Si$_{20}$Hf$_{15.7}$O$_{49.4}$N$_{14.8}$ glass by ML-r2SCAN+rVV10 (remark: a learned potential made the glass) => density 5.65 g/cm³
(Ti$_{0.53}$Sn$_{0.38}$Si$_{0.09}$)O$_2$ glass by ML-r2SCAN+rVV10 (remark: a learned potential made the glass) => density 4.83 g/cm³
Zr/Li-doped Y$_2$O$_3$ glass (12 cation % Zr and 11 cation % Li) by ML-r2SCAN+rVV10 (remark: a learned potential made the glass) => density 4.99 g/cm³
germanium-tellurium-selenium glass (8 at.% Ge, 18 at.% Te and 74 at.% Se) by ML-r2SCAN+rVV10 (remark: a learned potential made the glass) => density 4.55 g/cm³
Hf$_{26.3}$Si$_{7.7}$Sr$_{6.5}$O$_{29.8}$N$_{29.8}$ glass by ML-r2SCAN+rVV10 (remark: a learned potential made the glass) => density 7.76 g/cm³
amorphous Zn38Sn28Hf25In9 oxide by ML-r2SCAN+rVV10 (remark: a learned potential made the glass) => density 7.17 g/cm³
Ga$_{28.9}$Zn$_{9.6}$Al$_{3.4}$O$_{58.1}$ glass by ML-r2SCAN+rVV10 (remark: a learned potential made the glass) => density 5.08 g/cm³
Al$_{27.6}$Si$_{16.2}$O$_{21.4}$N$_{34.9}$ glass by ML-r2SCAN+rVV10 (remark: a learned potential made the glass) => density 3.06 g/cm³
non-crystalline cobalt-niobium-boron (72 at.% Co, 18 at.% Nb and 10 at.% B) by ML-r²SCAN (remark: a learned potential made the glass) => density 8.67 g/cm³
Y$_{17.2}$Si$_{16.1}$Al$_{2.2}$Zr$_{1.1}$O$_{63.4}$ glass by ML-r2SCAN+rVV10 (remark: a learned potential made the glass) => density 3.96 g/cm³
Ti$_{21.4}$Zr$_{7.5}$Ba$_{6.8}$O$_{64.4}$ glass by ML-r2SCAN+rVV10 (remark: a learned potential made the glass) => density 4.58 g/cm³
Ta$_{16.2}$W$_{9.5}$Y$_{2.2}$O$_{72.1}$ glass by ML-r2SCAN+rVV10 (remark: a learned potential made the glass) => density 6.51 g/cm³
(Al$_{0.75}$La$_{0.25}$)$_2$O$_3$ glass by ML-r2SCAN+rVV10 (remark: a learned potential made the glass) => density 4.14 g/cm³
Nb$_{16.1}$Si$_9$Ca$_{8.4}$O$_{66.6}$ glass by ML-r2SCAN+rVV10 (remark: a learned potential made the glass) => density 3.71 g/cm³
Sn$_2$S$_3$ glass by ML-r2SCAN+rVV10 (remark: a learned potential made the glass) => density 4.22 g/cm³
Zr$_{12.7}$Al$_{11.6}$Sn$_{10.9}$O$_{64.7}$ glass by ML-r2SCAN+rVV10 (remark: a learned potential made the glass) => density 5.24 g/cm³